Within ML-r2SCAN, InC2P in P-4m2 is found to have a high-frequency dielectric constant ε_∞ (r2SCAN) of 8.2.
Be4Mn6O12Se in R3c was studied in ML-r2SCAN, where its high-frequency dielectric constant ε_∞ (r2SCAN) equals 5.05.
Within ML-r2SCAN and r2SCAN+rVV10, Na2CdSnS4 in I-42m is found to have an ε_inf of 4.60.
MgTa2O6 in Pbcn was studied in ML-r2SCAN, where its high-frequency dielectric constant ε_∞ (r2SCAN) equals 4.29.